Predictions of a model fitted to DFT (not simulated directly).

Within ML-r²SCAN, a-ZrO2 covered by Nb3Rh (remark: a learned potential made the glass; this method failed a lab check) is found to have an effective gate work function φm,eff of 4.0 eV.
Within ML-r²SCAN, a-ZrO2 covered by Ti3Ag (remark: a learned potential made the glass; this method failed a lab check) is found to have an effective gate work function φm,eff of 3.8 eV.